# Approximate values from a learned model for real and hypothetical materials

With ML-r2SCAN+U, we obtain for GaF4 in I41md an estimated energy band gap of 3.3 eV.

With ML-r2SCAN+rVV10 with HSE06 band edges, we obtain for chalcopyrite-type ZnSnSb2(100) contacted by H-phase Ti2AlN(0001) (remark: this method failed a lab check) an n-type SBH of 0.5 eV.

Calculations on RbCuF4 in I4/mcm with ML-HSE06 yield an ε_inf of 2.1.

Calculations on a (11-20) slab of Ga3PtPd2Mg3 in P-62m with ML-r2SCAN yield an E_surf of 1.1 J/m2.

With ML-r2SCAN+rVV10, we obtain for amorphous 86.4SiO2-9.1Al2O3-4.5Ta2O5 (mol%) (remark: a learned potential made the glass) a ΔE_f of -3.0 eV per atom.

Calculations on a (201) slab of TlCdPd4Al2 in Pbam with an ML model of the study of adsorption in HSE06 (starting from r2SCAN's structures) yield a HSE06 adsorption energy of CH3 of 0.8 eV.

With ML-r2SCAN, we obtain for a (121) slab of WSrO3 in Pnma a work function φ of 3.4 eV.

With ML-r2SCAN+rVV10, we obtain for C18H13BrY2O in P-1 a CBM effective mass of 6 m0.

Calculations on Ti2ScLiO6 in R3 with ML-r2SCAN yield an ε_inf of 5.0.

Calculations on the Sr(001)/LiF(001) interface with ML-r2SCAN+rVV10 with HSE06 band edges yield an n-type SBH of 4.1 eV.

Calculations on AlTi2Ge3 in Pmmn with ML-r2SCAN yield an E_f of -0.5 eV per atom.

With ML-r2SCAN, we obtain for a largely disordered Sc3Nb electrode on HfO2 (remark: a learned potential made the glass; this method failed a lab check) an effective work function of 3.4 eV.